Estimates for ideal, clean interfaces

* WC-type zirconium monotelluride (10-10) on top of rhombohedral La4Ti3O12(10-14): surrogate r2SCAN+rVV10 (remark: this method failed a lab check: work of separation) work of interfacial separation 0.4 J/m²